A machine-learned model estimated all of the following values to approximate the stated functional; they are not calculations or measurements. Some random noise has been added.

What does ML-r2SCAN give for the film-substrate work of separation (including relaxation, with the impurity remaining on the surface where it is more stable) of the Cu(001)-on-ruthenium diboride-type RuB2(110) interface carrying an amount of Mg equivalent to 2/3 ML (remark: not checked against measurements)? 2.2 J/m2.
With exchange and correlation described by ML-HSE06, the pair stabilization energy (energy saved by combining two neutral defects into a neutral complex) for a complex of one Te atom in place of a host O atom and substitutional N on the O site at nearest-neighbour separation in quartz-type GeO2 is about 0.9 eV.
The segregation energy per dopant atom for ScPd3 on Si(001) with Te occupying one Si site at the interface (remark: an idealized interface), according to ML-r2SCAN, is -1.6 eV.
The entry for interstitial W and the C_i defect on neighbouring sites in CdTe records the ML-HSE06 neutral-pair binding energy as about 4.77 eV.
Evaluating the complex binding energy (sum of the two neutral formation energies minus that of the neutral pair) for the nearest-neighbour pair of the Fe_Al substitutional defect and Cu at an interstitial site in α-Al2O3 with ML-HSE06 gives 2.0 eV.
With exchange and correlation described by ML-HSE06, the total binding energy (neutral cluster relative to all its separate neutral parts, positive if bound) for a vacant site bordered by two Bi and two B in substitutional positions in Si (Fd-3m) is 5.40 eV.
ML-r2SCAN+rVV10 puts the work of separation (relaxed, with the impurity staying on whichever surface gives the lower energy) for the W(110)/PtCoO2(11-20) (delafossite structure) stack with C at a coverage of 3/4 ML between the layers (remark: this method has passed no lab check, and failed one on pairs that react) at 2.1 J/m2.
Note on the TiN(001)/Si2N2O(110) (sinoite structure) boundary decorated with S at a coverage of 1/3 ML (remark: this method failed its lab check): relaxed separation work with ML-r2SCAN+rVV10 is 0.7 J/m².
When the Cr_i defect at the interface that Si(001) forms with amorphous Al2Hf2O7 (remark: an idealized interface; a learned potential made the glass) is treated with ML-r2SCAN, the segregation energy (minimum dopant energy over interface sites minus its energy within the semiconductor) is 0.12 eV.
Property: minimum segregation energy (interface minus semiconductor interior, at the most favourable site); system: Zn on a host lattice site placed at the Cd (hcp)-on-SiGe(110) interface (remark: an idealized interface); ML-r2SCAN value: -0.8 eV.
The short answer is that the ML-r2SCAN interfacial segregation energy (energy at the preferred interface site, taking the semiconductor interior as zero) for interstitial Pd at the interface that Si(001) forms with amorphous Ga0.7La0.3O1.5 (remark: an idealized interface; a learned potential made the glass) is about -0.33 eV.
The ML-r2SCAN+rVV10 work of adhesion (energy per area to part the interface into relaxed surfaces, leaving the impurity where the energy is lower) for the Mg(0001)-on-B-ended aluminium diboride-type ScB2(11-21) interface carrying a sheet density of 8.0e14 H atoms per cm² (remark: this method has passed no lab check, and failed one on pairs that react) is 1.67 J/m2.
Using ML-HSE06, we find that the neutral complex binding energy for the first-neighbour pair formed by an extra Au atom between lattice sites and Sc on the Si sublattice in SiGe, ordered as zinc blende (the real alloy is random) is about 2.5 eV.
For Bi(0001) on AlN(10-10) (wurtzite structure) with C impurities at 8.3e14 cm⁻² trapped beneath the film (remark: this method failed its lab check), ML-r2SCAN+rVV10 gives the relaxed separation work (lower of the values for leaving the impurity on the film or on the substrate) as about 0.7 J/m2.
With exchange and correlation described by ML-r2SCAN, the segregation energy per dopant atom for the Sn/Si(001) interface with the F_i defect (remark: an idealized interface) is -1.7 eV.
Checked the ML-HSE06 binding energy (separated minus paired, all defects neutral) for Ta substituting for Si paired with substitutional In at nearest-neighbour distance in silicon and got 1.6 eV.
